README: all listed values are machine-learned estimates of what the stated method would give and should not be cited as calculations or measurements. Some random noise has been added.

What does surrogate hybrid DFT (HSE06) give for the binding energy (positive if they attract) (between neutral defects) of F on O's site next to interstitial Hf in rutile GeO2 (P42/mnm)? -1.03 eV.
System: the CuAu(101)-on-SiC(11-20) (4H structure) interface carrying Cl at 11.2 atoms per nm² (remark: this method failed its lab check); functional: surrogate r2SCAN+rVV10; relaxed work of separation (cost per unit area of detaching the film, with the impurity on the more favourable face): about 1.5 J/m2.
The segregation energy per dopant atom obtained with surrogate DFT (r2SCAN) for an interstitial O atom at the plane of contact between BaGe6 (relaxed from COD 4341768) and Si(110) (remark: an idealized interface) is -1.05 eV.
Within surrogate DFT (r2SCAN), the segregation energy (negative when the best interface site is more stable than a site inside the semiconductor) for an interface between a-Al0.5Ca0.5O0.91N0.23 and Si3Ge(001) containing Zn at an interstitial site (remark: an idealized interface; a learned potential made the glass) comes to -1.94 eV.
The short answer is that the surrogate r2SCAN+rVV10 relaxed work of separation (cost per unit area of detaching the film, with the impurity on the more favourable face) for the interface between Cr(110) and MgO(110) (rock salt type) containing an amount of F equivalent to 1/2 ML (remark: this method failed a lab check: a work of adhesion's change between two substrates) is about 1.7 J/m2.
Entry for an interface between YGe and Si(110) containing substitutional Bi on the Si site (remark: an idealized interface): surrogate DFT (r2SCAN) dopant segregation energy (positive if the dopant prefers the semiconductor interior to every interface site) = -1.64 eV.
